{"compound": "CaLaCo4Ge4", "space_group": "P4/mmm", "system": "(001) surface", "method": "ML-r²SCAN", "vacuum work function [eV]": 2.1}
{"compound": "CeZnSbO", "space_group": "P4/nmm", "system": "(101) surface", "method": "ML-r²SCAN", "vacuum work function [eV]": 3.3}
{"compound": "SiAlCuGa", "space_group": "F-43m", "system": "(110) surface", "method": "ML-r²SCAN", "vacuum work function [eV]": 4.4}
{"compound": "Cu2MnPb", "space_group": "Fm-3m", "system": "(331) surface", "method": "ML-r²SCAN", "vacuum work function [eV]": 4.2}
{"compound": "LaScGa2", "space_group": "P4/mmm", "system": "(112) surface", "method": "ML-r²SCAN", "vacuum work function [eV]": 3.2}
{"compound": "V3Ga", "space_group": "P6_3/mmc", "system": "(10-13) surface", "method": "ML-r²SCAN", "vacuum work function [eV]": 4.2}
{"compound": "Th2Fe3Si4", "space_group": "Cmcm", "system": "(131) surface", "method": "ML-r²SCAN", "vacuum work function [eV]": 3.7}
{"compound": "AcCoNi2", "space_group": "R-3m", "system": "(0001) surface", "method": "ML-PBEsol", "vacuum work function [eV]": 2.2}